Approximate values: calculated results with some random noise added.

If approximate r2SCAN+rVV10 with HSE06 band edges is used for P4mm PbTiO3(100) on Pm-3m BaZrO3(110), the resulting valence band lineup (PbTiO₃ measured from BaZrO₃) is 0.5 eV.
[approximate PBE0] The charge-state transition level (+6/+5) referenced to the VBM for the complex formed by N substituting for O and a vacant O site in ferroelectric orthorhombic HfO₂ (remark: N_O–v_O(+6) may not be converged; N_O–v_O(+5) may not be converged; a level of N_O–v_O may be missing) is 0.83 eV.
The approximate r²SCAN number for the rigid work of separation of SiO₂ with a Ba₃Ta metal gate (remark: a learned potential made the glass) is about 2.90 J/m^2.
We report the approximate HSE charge-state transition level (+4/+2) referenced to the VBM for N substituting for O in β-Ga₂O₃ as about 0.7 eV.
Property: conduction band lineup (WSeTe measured from MoSSe); system: a bilayer with WSeTe on top of MoSSe; approximate r2SCAN+rVV10 with HSE06 band edges value: about 0.54 eV.
For the binding energy of the complex (neutral pair from neutral constituents, energy released on pairing) of the complex formed by As substituting for Si and Sn substituting for Si in alpha-quartz SiO₂, approximate HSE yields about -0.3 eV.
The approximate HSE06 with spin–orbit coupling conduction band lineup (In₀.₂₅Al₀.₂₅Ga₀.₅As measured from GaAs₀.₂₅Sb₀.₇₅) for the interface of GaAs₀.₂₅Sb₀.₇₅ with In₀.₂₅Al₀.₂₅Ga₀.₅As grown on InP(001) is -0.2 eV.
Entry for the Si₀.₅Ge₀.₅/Si(110) heterojunction with S on an interfacial Ge or Si site (1.19×10¹⁴ atoms/cm²) (remark: the alloy is an ordered stand-in): approximate r²SCAN transfer energy from bulk Si to bulk Si₀.₅Ge₀.₅ = -0.19 eV.
With approximate HSE, the charge-state transition level (0/-1) referenced to the VBM for the complex formed by Y substituting for Ca and a F self-interstitial in cubic CaF₂ (remark: the host may rearrange around Y_Ca–F_i(-1)) is 8.94 eV.
In the approximate r²SCAN description of the Si/Si₀.₇₅Ge₀.₂₅(001) heterostructure with N replacing an interfacial Ge or Si atom (1.66×10¹⁴ atoms/cm²) (remark: another sort of site lies lower; the alloy is an ordered stand-in; a nearly equal site gives another shift), the energy change on moving the impurity from the main interface site to a substitutional site in the silicon interior is about 0.1 eV.
